Predictions of a model fitted to DFT.

Within an ML model of a dielectric-dependent hybrid+SOC, a Ba₀.₅Sr₀.₅Hf₀.₅Sn₀.₅O₃/AgTaO₃ heterostructure grown on LaScO₃(001) (remark: this method failed a lab check) is found to have a conduction band discontinuity ΔEc (positive if higher in AgTaO₃) of -2.43 eV.
CH₆MnN₁₀ (P2₁/c) was studied in ML-r2SCAN and r2SCAN+rVV10, where its static εr equals 5.05.
TaC(100) (Fm-3m) deposited on LiNbO₂(0001) (P6₃/mmc) was studied in ML-r2SCAN+rVV10 (remark: this method failed a lab check), where its separation work equals 0.82 J/m².
O₁₃P₃Sc₃Zn (P4/mmm) was studied in ML-r2SCAN meta-GGA, where its shear modulus G equals 70 GPa.
The (130) surface of In2Ga4Al (Cmmm) was studied in ML-DFT (PBEsol), where its γ_surf equals 0.54 J/m².
GaLa₄Pd₁₂ (Im-3m) was studied in ML-r2SCAN meta-GGA, where its formation energy from the elements equals -0.85 eV/atom.
the In(101)/anti-anatase-type Mo₂N(101) interface was studied in ML-r2SCAN+rVV10 (remark: this method failed a lab check), where its ideal work of separation (W_sep) equals 2.10 J/m².
BaCa9Zn4As2Se12O41 (P-1) was studied in ML-r2SCAN meta-GGA, where its formation energy from the elements equals -1.83 eV/atom.
the Re(0001)/wolframite-type InTaO₄(010) interface was studied in ML-r2SCAN+rVV10 with HSE06 band edges, where its n-type barrier height equals 1.56 eV.
PbClF(001) (P4/nmm) deposited on Mg₄Nb₂O₉(0001) (P-3c1) was studied in ML-r2SCAN+rVV10 (remark: this method failed a lab check), where its separation work equals 0.44 J/m².
Within ML-r2SCAN+rVV10 with HSE06 band edges, interstitial H in GaSe (P63/mmc) (in the growth that favours it most) (remark: further charges may be stable) is found to have a formation energy with the Fermi level at midgap of 1.83 eV.
Within ML-r2SCAN meta-GGA, the (010) surface of Mn5B6 (Cmmm) is found to have a γ_surf of 2.23 J/m².
B migration by the interstitial mechanism in CoB (Pnma) (path: the easiest) was studied in ML-r2SCAN on a learned potential's paths, where its diffusion barrier equals 1.26 eV.
Within ML-r2SCAN meta-GGA, the (Mo_W + W_Mo) defect complex in ordered W₀.₂₅Mo₀.₇₅ (Fm-3m) (charge: 0) is found to have a formation energy of a close antisite pair of -0.03 eV.
Within ML-r2SCAN with HSE06 band edges, YGa2 on GaP(001) (remark: this method failed a lab check) is found to have an n-type barrier height of 0.96 eV.
CoIn₂Te₄ (I-42m) was studied in ML-HSE06 hybrid DFT, where its predicted E_gap equals 1.53 eV.
amorphous Se₈₆Hf₁₄ was studied in ML-r2SCAN+rVV10 (remark: a learned potential made the glass), where its Young modulus equals 17.8 GPa.
amorphous Se₆₅Ge₃₁Sb₄ was studied in ML-r2SCAN meta-GGA (remark: a learned potential made the glass), where its static dielectric constant equals 9.1.
amorphous Al₀.₄₆Si₀.₃B₀.₂₄O₁.₁₈N₀.₃₁ was studied in ML-r2SCAN+rVV10 (remark: a learned potential made the glass), where its Young modulus equals 117 GPa.
Within ML-DFT-LDA, Ba₄Nb₉O₁₆ (Fmm2) is found to have a formation energy from the elements of -2.80 eV/atom.
As₂BeSi₃ (P-4m2) was studied in ML-DD-r2SCANH with spin-orbit coupling, where its predicted E_gap equals 1.10 eV.
amorphous Si34Ta29Al20Y17 oxide was studied in ML-r2SCAN meta-GGA (remark: a learned potential made the glass), where its formation energy equals -3.12 eV/atom.
Within ML-r2SCAN meta-GGA, La4Pt2Cu5 (P2/m) is found to have an intraband plasma frequency of 3.28 eV.
Within an ML model of a learned potential, amorphous Te₅₅Ge₂₃Ga₂₂ is found to have a density of 5.19 g cm⁻³.